indium zinc tin oxide glass (Zn/(In+Zn+Sn) = 0.4, Sn/(In+Zn+Sn) = 0.18)
functional: ML-DFT-r2SCAN
remark: a learned potential made the glass
static dielectric constant: 15.1

Si0.52Ta0.48Ox glass
functional: ML-DFT-r2SCAN
remark: a learned potential made the glass
static dielectric constant: 8.7

Te0.49Sn0.39Ge0.12 glass
functional: ML-DFT-r2SCAN
remark: a learned potential made the glass
static dielectric constant: 40.0

Zr0.44Bi0.24Ta0.17Ti0.15Ox glass
functional: ML-DFT-r2SCAN
remark: a learned potential made the glass
static dielectric constant: 24.6

Ga0.46B0.29Ti0.17Zr0.08Ox glass
functional: ML-DFT-r2SCAN
remark: a learned potential made the glass
static dielectric constant: 11.4

Hf0.89B0.11Ox glass
functional: ML-DFT-r2SCAN
remark: a learned potential made the glass
static dielectric constant: 17.7

Ge0.46Al0.38Ga0.09Sn0.07Ox glass
functional: ML-DFT-r2SCAN
remark: a learned potential made the glass
static dielectric constant: 8.8

BNH glass (atomic ratio B:N:H = 53:22:25, 2.405 g/cc)
functional: ML-DFT-r2SCAN
remark: a learned potential made the glass
static dielectric constant: 9.1

Bi0.51Ta0.38Si0.11Ox glass
functional: ML-DFT-r2SCAN
remark: a learned potential made the glass
static dielectric constant: 22.7

amorphous Sb58S42
functional: ML-DFT-r2SCAN
remark: a learned potential made the glass
static dielectric constant: 28.7

amorphous Ge45Ag14Te27S14
functional: ML-DFT-r2SCAN
remark: a learned potential made the glass
static dielectric constant: 29.1

S0.58Lu0.29Ge0.13 glass
functional: ML-DFT-r2SCAN
remark: a learned potential made the glass
static dielectric constant: 14.0

P0.85La0.15Ox glass
functional: ML-DFT-r2SCAN
remark: a learned potential made the glass
static dielectric constant: 6.56

Zr0.46Ti0.41Nb0.13Ox glass
functional: ML-DFT-r2SCAN
remark: a learned potential made the glass
static dielectric constant: 26.0

silicon aluminum boron oxynitride glass (Si0.86Al0.08B0.06O0.681N0.833)
functional: ML-DFT-r2SCAN
remark: a learned potential made the glass
static dielectric constant: 6.56

amorphous Zr73Ga27 oxide
functional: ML-DFT-r2SCAN
remark: a learned potential made the glass
static dielectric constant: 20.5